Approximate values: calculated results with some random noise added.

If you need the energy difference ΔE (As site in the 2nd AlAs atomic plane minus main interfacial site) for N incorporated on the As sublattice at the AlAs-on-GaAs(001) interface (1.56×10¹⁴ cm⁻²), approximate HSE06 gives about 0.0 eV.
The approximate r2SCAN data give the energy with respect to the main interfacial site when replacing Ge in the germanium interior for Sb in place of Ge at the interface of GaAs on Ge(001) (1.55×10¹⁴ per cm²) as about 0.0 eV.
Based on approximate r2SCAN, the energy difference ΔE (Si site in the 2nd Si$_{0.75}$Ge$_{0.25}$ atomic plane minus main interfacial site) for Zn in place of Ge or Si at the interface of Si on Si0.75Ge0.25(001) (1.66×10¹⁴ per cm²) (remark: the alloy is an ordered stand-in) is estimated at about -0.03 eV.
For Sb_Ge or Sb_Si at the Ge/Si$_{0.25}$Ge$_{0.75}$(001) heterointerface (1.59×10¹⁴ cm⁻²) (remark: the alloy is an ordered stand-in), the relative energy (substituting for Ge in atomic layer 3 of Si$_{0.25}$Ge$_{0.75}$, vs. main interface site) at the approximate HSE06 level of theory is 0.0 eV.
When Ge substituting for Al or Ga at the Al$_{0.25}$Ga$_{0.75}$As/GaAs(001) interface (1.56×10¹⁴ cm⁻²) is treated with approximate r2SCAN, the relative energy (substituting for Ga in atomic layer 3 of GaAs, vs. main interface site) is 0.02 eV.
In the approximate r2SCAN description of Mn in place of Al or In at the interface of In0.5Al0.5As on InP(001) (1.43×10¹⁴ per cm²), the E(In site, 7th InP atomic layer) − E(main interface site) is about 0.0 eV.
With exchange and correlation described by approximate HSE06, the energy on the Ga site in the first atomic layer of GaAs relative to the main interface site for In substituting for Al or Ga at the Al$_{0.25}$Ga$_{0.75}$As/GaAs(001) interface (1.56×10¹⁴ cm⁻²) is 0.01 eV.
If approximate r2SCAN is used for P incorporated on the N sublattice at the Al$_{0.25}$Ga$_{0.75}$N-on-GaN(0001) interface (2.85×10¹⁴ cm⁻²), the resulting energy on the N site in the fourth atomic layer of GaN relative to the main interface site is about 0.0 eV.
According to approximate HSE06, the relative energy (Ge site in the 2nd Ge atomic layer vs. main interface site) for the Ge/Si(001) heterostructure with an interfacial Ge or Si atom replaced by Al (1.69×10¹⁴ cm⁻²) equals about 0.04 eV.
Q: What is the approximate HSE06 relative energy (substituting for Ga in atomic layer 3 of GaN, vs. main interface site) for B in place of Al or Ga at the interface of AlN on GaN(0001) (2.85×10¹⁴ per cm²)? A: -0.03 eV.
